# Predictions of a model fitted to DFT for possibly hypothetical materials (not calculations)

Formula, Symmetry, Theory, Absorption cross section per unit volume of a small sphere in water from 400 to 700 nm [μm²/μm³]
Ce2CuGe6, Amm2, ML-r²SCAN, 13.9